Surrogate-model predictions

I41/amd Mo2N(001) on Fm-3m HfC(100) by estimated r2SCAN+rVV10 -> work of separation 2.37 J/m²